Approximate values from a learned model for possibly hypothetical materials (not calculations):

crystal	space group	functional	result
KAlTe2	#6	ML-r²SCAN+rVV10	highest longitudinal phonon frequency at gamma 367 cm-1
OsS2Br12	#12	ML-r²SCAN+rVV10	Curie Weiss temperature -30 K